Estimates, from a fitted model

Columns: ML-estimated shear modulus μ [GPa]; ML-estimated characteristic Debye temperature [K]; ML-estimated linear thermal expansion coefficient [10⁻⁶/K]; ML-estimated bulk modulus [GPa]
BeNi2 (I4/mmm): 80, 512, 12.7, 185
Gd0.4Ta0.6Ga3: 66, 323, 13.5, 100
N2Ag5Br21 (P2/c): 5.00, 111, 33.5, 13.3
LiSrF3: 47.1, 470, 26.3, 79
NiBaSb: 22.9, 204, 16.1, 54
SrSm2Ga2O7 (I4/mmm): 86, 498, 10.1, 159
NaMn0.94Fe0.06VO4: 38.9, 460, 11.9, 85
MnCsAs2Cl9: 7.3, 164, 28.5, 14.5